Pd (001) in contact with VSi2 (11−21) (C40 type) / ML-r²SCAN+rVV10 (remark: this method failed a lab check) / W_sep: 4.40 J m⁻²
Re (0001) in contact with Si-terminated Mo3Si (110) (A15 type) / ML-r²SCAN+rVV10 (remark: this method failed a lab check) / W_sep: 4.43 J m⁻²
Bi (0001) in contact with BaF2 (111) (fluorite type) / ML-r²SCAN+rVV10 (remark: this method failed a lab check) / W_sep: 0.21 J m⁻²
Be (0001) in contact with CdF2 (110) (fluorite type) / ML-r²SCAN+rVV10 (remark: this method failed a lab check) / W_sep: 1.23 J m⁻²
Cu3Au (111) in contact with WO3 (010) (monoclinic tungsten trioxide type) / ML-r²SCAN+rVV10 (remark: this method failed a lab check) / W_sep: 0.67 J m⁻²
Rh (001) in contact with Si-terminated Ti3SiC2 (0001) (312 MAX type) / ML-r²SCAN+rVV10 (remark: this method failed a lab check) / W_sep: 5.44 J m⁻²
Pb (001) in contact with LiYF4 (112) (scheelite type) / ML-r²SCAN+rVV10 (remark: this method failed a lab check) / W_sep: 0.24 J m⁻²
Tl (0001) in contact with LaOCl (001) (matlockite type) / ML-r²SCAN+rVV10 (remark: this method failed a lab check) / W_sep: 0.29 J m⁻²
RuAl (110) in contact with BiOCl (001) (matlockite type) / ML-r²SCAN+rVV10 (remark: this method failed a lab check) / W_sep: 0.50 J m⁻²
CuAu(101) on BaO(001) (rock salt structure) / ML-r²SCAN+rVV10 (remark: this method failed a lab check) / W_sep: 0.84 J m⁻²
Re(0001) on Sr-ended SrZrO3(101) (orthorhombic perovskite structure) / ML-r²SCAN+rVV10 (remark: this method failed a lab check) / W_sep: 1.08 J m⁻²
Cu3Au (111) in contact with Si3N4 (0001) (β-silicon nitride structure) / ML-r²SCAN+rVV10 (remark: this method failed a lab check) / W_sep: 1.56 J m⁻²